Learned estimates of DFT results for known or invented materials (not simulated directly):

Bi2MgSnO6 in R3 was studied in ML-DFT (r2SCAN), where its static εr equals 32.

Within ML-r²SCAN+rVV10 and HSE06, Cd5MnO4(OH)7F2 in P3m1 is found to have a static εr of 7.

Within ML-r²SCANh, Ga2AlP3 in Imm2 is found to have a static εr of 10.

kesterite-type Ag2ZnGeSe4 was studied in ML-DFT (r2SCAN), where its static εr equals 11.

Ba4Sb2O in I4/mmm was studied in ML-r²SCANh, where its static εr equals 31.

Na2La2O4(OH)4·6H2O in P-1 was studied in ML-r²SCAN and r²SCAN+rVV10, where its static εr equals 8.

Within ML-r²SCAN+U and HSE06, RbCaMnO4 in Pnma is found to have a static εr of 10.

CaSnN2 in I-42d was studied in ML-DFT (r2SCAN), where its static εr equals 12.

Within ML-hybrid DFT (HSE06), Gd3FeO6 in Cmc21 is found to have a static εr of 15.

Zn3Ag3AsS6 in R-3 was studied in ML-DFT (r2SCAN), where its static εr equals 20.

Within ML-r²SCAN+U and HSE06, calcium tin oxide (CaSnO3) in P213 is found to have a static εr of 11.

Cu2ZnAl3PS5 in P-4 was studied in ML-B3LYP, where its static εr equals 8.

ordered OsAs1.5P0.5 in Pm was studied in ML-DFT (r2SCAN), where its static εr equals 28.

WTeO6 in C2221 was studied in ML-hybrid DFT (HSE06), where its static εr equals 30.

Within ML-r²SCAN and r²SCAN+rVV10, KLiZrCl6 in P-31c is found to have a static εr of 6.2.

PrScO3 in Pnma was studied in ML-hybrid DFT (HSE06), where its static εr equals 24.

Within ML-DFT (r2SCAN), BaCaGaF7 in P2/c is found to have a static εr of 9.

Within ML-r²SCAN+U, with HSE06's ε∞, Na4VCoSbO8 in P-1 is found to have a static εr of 14.

Within ML-DFT (r2SCAN), Ca2Al4Br2O13 in C2/m is found to have a static εr of 9.

zinc diphosphate (Zn2P2O7) in C2 was studied in ML-DFT (r2SCAN), where its static εr equals 7.

Within ML-DFT (r2SCAN), ordered CsIn0.6Ga0.4Sb4 in Fdd2 is found to have a static εr of 15.

Within ML-r²SCAN, with HSE06's ε∞, Gd6WO12 in R-3 is found to have a static εr of 23.

Within ML-hybrid DFT (HSE06), UH12C14O8 in I4/mmm is found to have a static εr of 4.3.

Within ML-DFT (r2SCAN), Ag2CdGeS4 in Pmn21 is found to have a static εr of 9.